Estimates, from a fitted model

# ML-estimated volume per atom [Å³/atom]; ML-estimated shear modulus [GPa]
MgBaP2Se7: 27.1 12.9
K9Mn3P8Hf28F: 22.3 42.7
Lu2SeO5: 13.85 44.4
CuSi22As2H26Se2: 15.71 13.2
LiRb2H10IO10: 11.21 11.2
ZrAs2C3NO6F: 16.86 14.0
Ru2S4O7: 14.30 27.4
IrTaSr2O6: 12.61 71
ZrGeMg6: 21.4 34.6
LiC6OF5: 11.77 6.9
V8P2H4SO4: 10.21 82
Ir2In4Sc5: 20.3 47.5
AgNiNd3O7 (P6_3): 13.00 57
EuYO3: 14.49 68
IrTmSr2O6: 13.48 57
Sc5Br8: 26.9 15.2